Machine-learning estimates for materials that may not exist:

amorphous Ca₀.₅₆Si₀.₄₄O₁.₀₇N₀.₂₅ was studied in ML-r²SCAN with HSE06's shift (remark: a learned potential made the glass; this method failed a lab check), where its predicted E_g (Tauc) equals 5.02 eV. amorphous Ti60Ge40 oxide was studied in ML-r²SCAN with HSE06's shift (remark: a learned potential made the glass; this method failed a lab check), where its predicted E_g (Tauc) equals 4.31 eV. Within ML-r²SCAN with HSE06's shift, amorphous Si65Ge19Al16 oxide (remark: a learned potential made the glass; this method failed a lab check) is found to have a predicted E_g (Tauc) of 5.76 eV. amorphous Ge₀.₉₃Te₀.₀₇O₂ was studied in ML-r²SCAN with HSE06's shift (remark: a learned potential made the glass; this method failed a lab check), where its predicted E_g (Tauc) equals 4.75 eV. Within ML-r²SCAN with HSE06's shift, amorphous PbO/Al₂O₃-doped TiO₂ (11 mol% PbO and 10.5 mol% Al₂O₃) (remark: a learned potential made the glass; this method failed a lab check) is found to have a predicted E_g (Tauc) of 3.92 eV. amorphous ZrO₂/BaO-doped SiO₂ (11 mol% ZrO₂ and 10 mol% BaO) was studied in ML-r²SCAN with HSE06's shift (remark: a learned potential made the glass; this method failed a lab check), where its predicted E_g (Tauc) equals 6.01 eV. amorphous Si₀.₆₁B₀.₃₁Nb₀.₀₈O₁.₂₃N₀.₄₃ was studied in ML-r²SCAN with HSE06's shift (remark: a learned potential made the glass; this method failed a lab check), where its predicted E_g (Tauc) equals 4.06 eV. amorphous Ga13Te49Se38 was studied in ML-r²SCAN with HSE06's shift (remark: a learned potential made the glass; this method failed a lab check), where its predicted E_g (Tauc) equals 0.72 eV. Within ML-r²SCAN with HSE06's shift, amorphous Se₇₃As₂₁Sb₆ (remark: a learned potential made the glass; this method failed a lab check) is found to have a predicted E_g (Tauc) of 1.44 eV. Within ML-r²SCAN with HSE06's shift, amorphous Ta44La39Ti17 oxide (remark: a learned potential made the glass; this method failed a lab check) is found to have a predicted E_g (Tauc) of 4.65 eV. amorphous Al₀.₇₅Ba₀.₂₅O₁.₂₇N₀.₀₇ was studied in ML-r²SCAN with HSE06's shift (remark: a learned potential made the glass; this method failed a lab check), where its predicted E_g (Tauc) equals 5.07 eV. amorphous GeO₂-doped Ta₂O₅ (21.4 mol% GeO₂) was studied in ML-r²SCAN with HSE06's shift (remark: a learned potential made the glass; this method failed a lab check), where its predicted E_g (Tauc) equals 4.73 eV. amorphous Sn17Ge5Ti66Se12 was studied in ML-r²SCAN with HSE06's shift (remark: a learned potential made the glass; this method failed a lab check), where its predicted E_g (Tauc) equals 2.59 eV. Within ML-r²SCAN with HSE06's shift, amorphous B₂O₃-SrO (27.6 mol% SrO, balance B₂O₃) (remark: a learned potential made the glass; this method failed a lab check) is found to have a predicted E_g (Tauc) of 7.12 eV. Within ML-r²SCAN with HSE06's shift, amorphous Pb78Al12Si10 oxide (remark: a learned potential made the glass; this method failed a lab check) is found to have a predicted E_g (Tauc) of 2.93 eV. Within ML-r²SCAN with HSE06's shift, amorphous Al₂O₃-HfO₂-TeO₂ (21.7 mol% HfO₂ and 11.7 mol% TeO₂, balance Al₂O₃) (remark: a learned potential made the glass; this method failed a lab check) is found to have a predicted E_g (Tauc) of 4.98 eV. amorphous SiO₂-La₂O₃-MgO (21.2 mol% La₂O₃ and 4.8 mol% MgO, balance SiO₂) was studied in ML-r²SCAN with HSE06's shift (remark: a learned potential made the glass; this method failed a lab check), where its predicted E_g (Tauc) equals 6.49 eV. amorphous Sn41Si25Ga22In12 oxide was studied in ML-r²SCAN with HSE06's shift (remark: a learned potential made the glass; this method failed a lab check), where its predicted E_g (Tauc) equals 3.03 eV. amorphous Si83B17 oxynitride with 24% N was studied in ML-r²SCAN with HSE06's shift (remark: a learned potential made the glass; this method failed a lab check), where its predicted E_g (Tauc) equals 5.65 eV. amorphous Ga₂O₃-SiO₂ (43.9 mol% Ga₂O₃, balance SiO₂) was studied in ML-r²SCAN with HSE06's shift (remark: a learned potential made the glass; this method failed a lab check), where its predicted E_g (Tauc) equals 4.22 eV. amorphous As₃₇Ge₃₀Sn₂₀S₁₃ was studied in ML-r²SCAN with HSE06's shift (remark: a learned potential made the glass; this method failed a lab check), where its predicted E_g (Tauc) equals 0.32 eV. amorphous Ta₂O₅-Sc₂O₃-HfO₂ (29.1 mol% HfO₂ and 26.5 mol% Sc₂O₃, balance Ta₂O₅) was studied in ML-r²SCAN with HSE06's shift (remark: a learned potential made the glass; this method failed a lab check), where its predicted E_g (Tauc) equals 4.85 eV. amorphous Zr₀.₇₆Y₀.₁₈Sc₀.₀₆O₁.₃₇N₀.₃₄ was studied in ML-r²SCAN with HSE06's shift (remark: a learned potential made the glass; this method failed a lab check), where its predicted E_g (Tauc) equals 3.65 eV. amorphous P₀.₅₄Mg₀.₄₆O₁.₁N₀.₄₇ was studied in ML-r²SCAN with HSE06's shift (remark: a learned potential made the glass; this method failed a lab check), where its predicted E_g (Tauc) equals 5.63 eV. amorphous Se₅₇S₃₃Sb₁₀ was studied in ML-r²SCAN with HSE06's shift (remark: a learned potential made the glass; this method failed a lab check), where its predicted E_g (Tauc) equals 1.51 eV. amorphous B₂O₃-Al₂O₃-CaO (38.7 mol% CaO and 21 mol% Al₂O₃, balance B₂O₃) was studied in ML-r²SCAN with HSE06's shift (remark: a learned potential made the glass; this method failed a lab check), where its predicted E_g (Tauc) equals 6.71 eV. Within ML-r²SCAN with HSE06's shift, amorphous Al₀.₅₈Si₀.₄₂O₁.₁₈N₀.₃₅ (remark: a learned potential made the glass; this method failed a lab check) is found to have a predicted E_g (Tauc) of 5.44 eV. Within ML-r²SCAN with HSE06's shift, amorphous Al₂O₃-ZrO₂-SiO₂ (45.3 mol% ZrO₂ and 8.8 mol% SiO₂, balance Al₂O₃) (remark: a learned potential made the glass; this method failed a lab check) is found to have a predicted E_g (Tauc) of 5.53 eV. amorphous Ga₂O₃-TiO₂-SiO₂-GeO₂ (32.1 mol% SiO₂, 19 mol% Ga₂O₃ and 13.1 mol% GeO₂, balance TiO₂) was studied in ML-r²SCAN with HSE06's shift (remark: a learned potential made the glass; this method failed a lab check), where its predicted E_g (Tauc) equals 4.51 eV. amorphous Si61Al31N8 oxynitride with 21% N was studied in ML-r²SCAN with HSE06's shift (remark: a learned potential made the glass; this method failed a lab check), where its predicted E_g (Tauc) equals 5.65 eV. amorphous Te17Ge5Se78 was studied in ML-r²SCAN with HSE06's shift (remark: a learned potential made the glass; this method failed a lab check), where its predicted E_g (Tauc) equals 1.17 eV. amorphous Al40Fe33Ti27 oxide was studied in ML-r²SCAN with HSE06's shift (remark: a learned potential made the glass; this method failed a lab check), where its predicted E_g (Tauc) equals 4.10 eV.